# Neural-network predictions

With ML-DFT (r2SCAN), we obtain for SmI3O9 [P21/c] a hole effective mass of 6.0 m_0.
Calculations on Nd5SbS4 [I4/m] with ML-DFT (r2SCAN) yield a bulk modulus of 82 GPa.
Calculations on amorphous Se-Ge-S (28 at.% Ge and 9 at.% S, balance Se) with ML-r2SCAN with HSE06's shift (remark: a learned potential made the glass; this method failed a lab check) yield a predicted Tauc gap of 1.77 eV.
Calculations on PbSe3Br2 [Pmn21] with ML-r2SCAN+rVV10 yield an average electron effective mass of 0.83 m_0.